Estimates for ideal, clean interfaces

{"formula": "I41/amd Mo2N(100) on R-3m KYS2(10-14)", "xc": "ML-predicted r2SCAN+rVV10", "remark": "this method failed a lab check: work of separation", "work of separation [J/m^2]": 1}
{"formula": "TaP(001)/BaZrN2(001)", "xc": "ML-predicted r2SCAN+rVV10", "remark": "this method failed a lab check: work of separation", "work of separation [J/m^2]": 1.7}
{"formula": "tetragonal YSi2(001)/Sr3P2O8(0001)", "xc": "ML-predicted r2SCAN+rVV10", "remark": "this method failed a lab check: work of separation", "work of separation [J/m^2]": 0.4}
{"formula": "Au(111)/Ti3Ge(110)", "xc": "ML-predicted r2SCAN+rVV10", "work of separation [J/m^2]": 3.1}
{"formula": "LaMg2(111)/Na(111)", "xc": "ML-predicted r2SCAN+rVV10", "work of separation [J/m^2]": 1.1}
{"formula": "P-6m2 TaN(10-11) on P213 PdGa(110)", "xc": "ML-predicted r2SCAN+rVV10", "work of separation [J/m^2]": 3.3}
{"formula": "TiSb2(112)/MnGa(001)", "xc": "ML-predicted r2SCAN+rVV10", "work of separation [J/m^2]": 2.6}
{"formula": "Co2FeAl(111)/MgAl2C2(0001)", "xc": "ML-predicted r2SCAN+rVV10", "remark": "this method failed a lab check: work of separation", "work of separation [J/m^2]": 2.4}